Estimated by a model fitted to DFT

With estimated r²SCAN+rVV10, we obtain for hexagonal Co(0001) grown on rhombohedral MgPSe₃(0001) (remark: this method failed a lab check: work of separation) a work of separation of 1.4 J/m².